| compound | symmetry | method | vibrational contribution to the free energy at 200 K [meV/atom] |
|---|---|---|---|
| Na₂SrNi(NO₂)₆ | Fm3̄ | ML-r²SCAN+U | 75.1 |
| Cs3TeF8 | I-42m | ML-DFT-r2SCAN | 4.2 |